Estimates, from a fitted model

For each compound: ML-estimated Debye temperature [K]; ML-estimated bulk modulus K [GPa]; ML-estimated mean atomic volume [Å³]; ML-estimated total thermal conductivity [W m⁻¹ K⁻¹]
MgSn0.75Ge0.25S2: 290, 42.4, 21.7, 1.33
In0.86Ga0.14As: 250, 61, 27.1, 8.0
ZrMo0.06W1.94O8: 320, 81, 17.50, 3.93
As2Ba3N2O13: 260, 41.1, 15.56, 1.49
Ge3Sb4Mo6O24: 400, 83, 12.62, 3.25
Ba0.92Ni4Co5.3Ge6.7: 360, 124, 14.05, 10.9
IrNb2: 330, 256, 16.66, 11.8
BiLiSe2: 200, 40.4, 24.1, 0.81
LuNiS2: 280, 87, 18.19, 2.77
K2Sb3Zr3: 220, 48.4, 28.0, 6.5
Ni0.96W0.04: 450, 203, 11.07, 55
As2Mn2Na2SbSr: 240, 37.3, 24.4, 2.16
PbPd2: 180, 117, 17.53, 20.2
MnBiPd: 180, 76, 21.1, 15.5
AlNbPd2: 220, 171, 15.24, 11.5
Ni0.62Pd0.38: 360, 182, 12.50, 111
MgAl2: 440, 62, 18.66, 149
CLaMo2Si2 [#123]: 430, 161, 16.21, 16.3
Ga2HfNbRu4: 400, 243, 14.77, 13.2
F2 [#194]: 160, 3.87, 15.11, 2.47
LiNO2: 360, 25.7, 11.09, 2.54
B3GePt4: 250, 222, 11.84, 15.2
AsSi2: 400, 55, 20.5, 25.9
Ru0.8O1.2: 530, 275, 10.34, 26.0